# Machine-learning estimates (not first-principles results)

With ML-HSE06, we obtain for double perovskite Ca2NiWO6 an ion-clamped dielectric constant of 4.34.

Calculations on ScGaHfO5 (No. 11) with ML-r2SCAN yield an ion-clamped dielectric constant of 3.95.

Calculations on GdLu2H3O3 (No. 62) with ML-HSE06 yield an ion-clamped dielectric constant of 4.48.

With ML-HSE06, we obtain for GePb7S8 (No. 1) an ion-clamped dielectric constant of 10.8.

Calculations on Mg7NiO8 (P4/mmm) with ML-r2SCAN yield an electronic contribution to the dielectric constant from r2SCAN of 3.39.

Calculations on NaSr4SiS4 (No. 82) with ML-r2SCANh yield an ion-clamped dielectric constant of 4.63.

With ML-r2SCAN, we obtain for C4H5AgN4O3 (No. 4) an ion-clamped dielectric constant of 3.04.

Calculations on Sr2NiSi2O7 (P-421m) with ML-r2SCAN yield an electronic contribution to the dielectric constant from r2SCAN of 2.93.

With ML-r2SCAN, we obtain for Ca3CdTe4 (No. 215) an electronic contribution to the dielectric constant from r2SCAN of 4.50.

Calculations on Sm3Sc4Te6H3S3 (No. 15) with ML-r2SCAN yield an electronic contribution to the dielectric constant from r2SCAN of 9.7.

Calculations on BeCO3 (No. 150) with ML-HSE06 yield an ion-clamped dielectric constant of 2.49.

Calculations on AgAu4Br4Cl (No. 24) with ML-HSEsol yield an ion-clamped dielectric constant of 4.25.